Approximate values: calculated results with some random noise added.

We consider a pair made of a missing Zn atom and a missing Zn atom in ZnTe (remark: v_Zn–v_Zn can rearrange into a lower defect), for which the approximate HSE06 binding energy (positive if they attract) (Fermi level at mid-gap) is about -1.0 eV.
The binding energy (positive if they attract) (Sc_Hf(0) + Sr_Hf(+1) → Sc_Hf–Sr_Hf(+1)) that approximate HSE06 assigns to Sc on Hf's site next to Sr on Hf's site in HfO2 (Pca21) (remark: the host may rearrange around Sc_Hf–Sr_Hf(+1); the host may rearrange around Sr_Hf(+1)) is 0.80 eV.
The table lists the approximate r2SCAN binding energy (positive if they attract) (Ca_Zr(0) + Hf_Zr(0) → Ca_Zr–Hf_Zr(0)) for a pair made of substitutional Ca on the Zr site and substitutional Hf on the Zr site in m-ZrO2 (remark: the host may rearrange around Ca_Zr–Hf_Zr(0); the host may rearrange around Ca_Zr(0)) as 0.4 eV.
We report the approximate r2SCAN binding energy (positive if they attract) (Ga_Hf(-3) + Ga_Hf(-1) → Ga_Hf–Ga_Hf(-4)) for Ga on Hf's site next to Ga on Hf's site in HfZrO4 (Pc, an ordered alloy) (remark: some electrons of Ga_Hf–Ga_Hf(-4) may be the host's own; some electrons of Ga_Hf(-3) may be the host's own; the host may rearrange around Ga_Hf(-3)) as about 0.15 eV.
With the approximate r2SCAN functional, the binding energy (positive if they attract) (Mg_Al(0) + H_i(+1) → Mg_Al–H_i(+1)) for Mg on Al's site next to interstitial H in wurtzite AlN (P63mc) works out to 0.68 eV.
Q: What is the approximate r2SCAN binding energy (positive if they attract) (Al_Hf(-1) + Ca_Hf(0) → Al_Hf–Ca_Hf(-1)) for Al on Hf's site next to Ca on Hf's site in monoclinic HfO2 (P21/c) (remark: the host may rearrange around Al_Hf–Ca_Hf(-1); the host may rearrange around Ca_Hf(0))? A: about 1.20 eV.
Checked the approximate HSE06 binding energy (positive if they attract) (C_O(-2) + Hf_Ga(+1) → C_O–Hf_Ga(-1)) for a pair made of substitutional C on the O site and substitutional Hf on the Ga site in monoclinic Ga2O3 and got about 1.04 eV.
For the binding energy (positive if they attract) (La_Hf(-1) + Si_Hf(0) → La_Hf–Si_Hf(-1)) of a pair made of substitutional La on the Hf site and substitutional Si on the Hf site in monoclinic HfZrO4 (Pc, monoclinic, ordered mixed crystal) (remark: La_Hf–Si_Hf(-1) can rearrange into a lower defect), approximate HSE06 yields about 0.42 eV.
Using approximate HSE06, we find that the binding energy (positive if they attract) (Fermi level at mid-gap) for a pair made of substitutional Zn and interstitial F in Si is about 1.22 eV.
Property: binding energy (positive if they attract) (Ga_Si(-1) + N_O(-1) → Ga_Si–N_O(-2)); system: a pair made of substitutional Ga on the Si site and substitutional N on the O site in α-quartz SiO2 (P3221, trigonal); approximate r2SCAN value: -1.3 eV.
The approximate HSE06 value of the binding energy (positive if they attract) (Al_Sc(0) + N_O(+2) → Al_Sc–N_O(+2)) for a pair made of substitutional Al on the Sc site and substitutional N on the O site in cubic Sc2O3 is about 0.33 eV.
This section concerns a pair made of substitutional C on the O site and substitutional F on the O site in alpha-quartz SiO2 (remark: C_O–F_O(0) has rearranged away from the named sites), whose binding energy (positive if they attract) (Fermi level at mid-gap) in approximate HSE06 is about 2.85 eV.
Within approximate HSE06, the binding energy (positive if they attract) (B_Ge(-1) + C_Ge(0) → B_Ge–C_Ge(-1)) for a pair made of substitutional B and substitutional C in Ge comes to -0.91 eV.
As for Si on Al's site next to a vacancy of O in rhombohedral LaAlO3 (R-3c), the binding energy (positive if they attract) (Si_Al(+1) + v_O(0) → Si_Al–v_O(+1)) with approximate HSE06 comes out at 0.21 eV.
